These calculated values have been blurred a little, so none is exact

When aluminum on the zirconium site paired with chlorine substituting for oxygen in monoclinic ZrO2 is calculated with approximate HSE06 (remark: the host may rearrange around Al_Zr–Cl_O(+4); the host may rearrange around Al_Zr(+1); the host may rearrange around Cl_O(+3)), the binding energy (positive if they attract) (Al_Zr(+1) + Cl_O(+3) → Al_Zr–Cl_O(+4)) is 2.16 eV.

We ran approximate HSE06 on substitutional S on the O sublattice paired with interstitial F in m-HfO2 (remark: S_O–F_i can rearrange into a lower defect; the host may rearrange around F_i(0); F_i can rearrange into a lower defect) and found that its neutral binding energy is 1.18 eV.

When F on O's site next to Zr on Y's site in cubic Y2O3 (Ia-3) is calculated with approximate HSE06, the thermodynamic charge transition level (+2/+1) from the valence band is 4.75 eV.

We ran approximate HSE06 on the B_N-H_i pair in bulk hexagonal BN and found that its binding energy associated with B_N(0) + H_i(+1) → B_N–H_i(+1) is 0.6 eV.

When vacancy-mediated In diffusion in TaC (Fm-3m) (rock-salt, on Ta's site, paired with a vacancy of Ta) is calculated with approximate r2SCAN, the kinetic barrier to long-range diffusion (in all three dimensions) is 5.41 eV.

We ran approximate r2SCAN on La_Ge + V_Ge complex, q = -5 in GeO2 (rutile) and found that its activation energy for migration (along [0 0 1]) is 2.55 eV.

When a Cu_i interstitial beside N substituting for O in α-Al2O3 is calculated with approximate HSE06, the binding energy (positive if they attract) (between neutral defects) is 6.31 eV.

We ran approximate HSE06 on the nearest-neighbour pair of Ga at a site normally held by As and an empty As lattice site in zinc-blende GaAs (remark: Ga_As–v_As can rearrange into a lower defect) and found that its energy of the 0/-1 transition below the conduction band bottom is 0.17 eV.